{"compound": "amorphous B0.6Ti0.4O1.7 on GaP", "method": "ML-r2SCAN with hybrid band edges", "remark": "a learned potential made the glass; this method failed a lab check", "E_c(insulator) - E_c(semiconductor) [eV]": 0.9}
{"compound": "amorphous Ga23Sb3Te63Se11", "method": "ML-r2SCAN+D3", "remark": "a learned potential made the glass", "energy of formation per atom [eV per atom]": -0.2}
{"compound": "CdClRhSe₂", "space_group": "Pnma, No. 62", "method": "ML-r2SCAN+rVV10", "modulus of rigidity (G) [GPa]": 26}
{"compound": "lithium niobate-type LiTaO₃(101̄0)/Cd(0001) interface", "method": "ML-r2SCAN+rVV10 with HSE06 band edges", "E_c − E_F at the interface [eV]": 0.9}
{"compound": "Pr₂Sb₄Zn", "space_group": "P4̄m2, No. 115", "method": "ML-DFT-r2SCAN", "remark": "4f levels left out", "predicted band gap [eV]": 0.0}
{"compound": "baryte-type BaSO₄(001)/CuPd(110) interface", "method": "ML-r2SCAN+rVV10 with HSE06 band edges", "E_c − E_F at the interface [eV]": 4.4}
{"compound": "La7PCl12", "space_group": "R-3", "system": "(10-11) surface", "method": "ML-r2SCAN+rVV10", "specific surface energy [J/m²]": 0.4}
{"compound": "LaO₆ScSrZr", "space_group": "Pc, No. 7", "system": "neutral missing O atom, O-rich", "method": "ML-DFT-r2SCAN", "formation enthalpy [eV]": 7.1}
{"compound": "orthorhombic CaTiO₃(001) on a cubic La₂O₃(110) substrate", "method": "ML-r2SCAN+rVV10", "remark": "this method failed a lab check", "work of separation per unit area [J/m²]": 1.2}
{"compound": "amorphous Ge50Hf31Pb11Si8 oxide", "method": "ML-r2SCAN with HSE06's shift", "remark": "a learned potential made the glass; this method failed a lab check", "predicted optical band gap (Tauc) [eV]": 4.8}
{"compound": "hexagonal VP(101̄0) on top of tetragonal ZrO₂(100), lattice match 2", "method": "ML-r2SCAN+rVV10 with HSE06 band edges", "remark": "this method failed a lab check", "E_c − E_F at the interface [eV]": 1.7}
{"compound": "strontium astatide", "space_group": "P3̄m1, No. 164", "method": "ML-DFT-r2SCAN", "B_0 [GPa]": 9}